## (0 1 -1)-oriented Li2Cr3AgSn2GeS9 surface (space group P1), from the bulk band edges
ML-DFT-HSE06 results
ionization energy: 5.4 eV

## manganese vanadium sulfide (Mn2VS3) (space group Cm), (4 2 -1) surface plane, from the bulk band edges
ML-r2SCAN+rVV10 results
ionization energy: 5.0 eV

## (3 2 1)-oriented ZrNH surface (space group F-43m), from the bulk band edges
ML-DFT-HSE06 results
ionization energy: 5.3 eV

## copper hafnium oxide (Cu2HfO4) (space group Pnma), (0 1 0) surface plane, from the bulk band edges
ML-DFT-HSE06 results
ionization energy: 7.1 eV

## Ca3Ta4O12F2 (space group R-3m), (11-23) surface, from the bulk band edges
ML-DFT-r2SCAN results
ionization energy: 7.1 eV

## (11-23)-oriented LiAl2SbO6 surface (space group R3), from the bulk band edges
ML-DFT-r2SCAN results
ionization energy: 7.8 eV

## NiNb2O6 (nickel niobate) (space group Pbcn), (0 1 0) surface plane, from the bulk band edges
ML-DFT-r2SCAN results
ionization energy: 7.9 eV

## (10-11)-oriented YBiSb6O18 surface (space group P-31m), from the bulk band edges
ML-DFT-HSE06 results
ionization energy: 8.2 eV

## Y2OSeF2 (space group R-3m), (0001) surface, from the bulk band edges
ML-DFT-r2SCAN results
ionization energy: 5.2 eV

## (0001)-oriented Rb12Mn3Sb2As4S24 surface (space group P-31c), from the bulk band edges
ML-r2SCAN+rVV10 results
ionization energy: 4.2 eV

## La2NiO3F2 (space group Cccm), (131) surface, from the bulk band edges
ML-r2SCAN+U results
ionization energy: 5.3 eV

## (0 0 1)-oriented Er(SeO3)Cl surface (space group Pnma), from the bulk band edges
ML-DFT-HSE06 results
remark: 4f levels left out
ionization energy: 8.5 eV

## (1 1 0)-oriented ordered Mg0.5Cd0.5O surface (space group F-43m), from the bulk band edges
ML-DFT-HSE06 results
ionization energy: 6.4 eV

## barium gallium oxide (BaGa2O2) (space group I4_1/amd), (1 0 0) surface plane, from the bulk band edges
ML-DFT-r2SCAN results
ionization energy: 3.4 eV

## (01-15)-oriented MgAg2(ZrO3)2 surface (space group R-3), from the bulk band edges
ML-DFT-r2SCAN results
ionization energy: 5.9 eV

## (0 0 1)-oriented Tl2(OH)Br surface (space group P2_1/m), from the bulk band edges
ML-DFT-HSE06 results
ionization energy: 5.7 eV